TlPtZrH₂ (P6₃/mmc), neutral missing Zr atom, Zr-rich by ML-r2SCAN meta-GGA → ΔE_f 2.08 eV
TaN (tantalum(III) nitride) (P6₃/mmc), neutral missing N atom, N-rich by ML-r2SCAN meta-GGA → ΔE_f 3.64 eV
Fe₂Mn₂WGe (Amm2), neutral missing Fe atom, Fe-rich by ML-r2SCAN meta-GGA → ΔE_f 1.29 eV
PbZr3N2 (P63/mmc), neutral N vacancy, N-rich by ML-r2SCAN meta-GGA → ΔE_f 3.45 eV
Cu2ZrSb3 (C2/m), neutral Zr vacancy, Zr-rich by ML-r2SCAN+rVV10 → ΔE_f 3.50 eV
Al₃GaCaON₄ (R3m), neutral missing O atom, O-rich by ML-r2SCAN+U → ΔE_f 6.40 eV
K4Ho3LaTe8 (R-3m), neutral Ho vacancy, Ho-rich by ML-r2SCAN+rVV10 → ΔE_f 7.45 eV
NpTl₂O₆ (Pbcn), neutral missing Tl atom, Tl-rich by ML-r2SCAN meta-GGA → ΔE_f 4.28 eV
PtNbSi (Pnma), neutral missing Pt atom, Pt-rich by ML-r2SCAN meta-GGA → ΔE_f 2.01 eV
RbNbO₃ (rubidium niobate) (R3m), neutral missing O atom, O-rich by ML-r2SCAN meta-GGA → ΔE_f 5.55 eV
C₁₃H₂₁NO₄S (C2), neutral missing N atom, N-rich by ML-r2SCAN meta-GGA → ΔE_f 2.29 eV
Sn₂Ti (I4/mcm), neutral missing Ti atom, Ti-rich by ML-r2SCAN meta-GGA → ΔE_f 1.62 eV